Neural-network predictions for known or invented materials:

ML-HSE06 + SOC gives the InAs/InAlSb (In fraction 0.25) interface (substrate: Zn0.625Cd0.375Se(001)) (remark: this method failed a lab check) a valence-band offset (InAs minus In0.25Al0.75Sb) of -0.54 eV.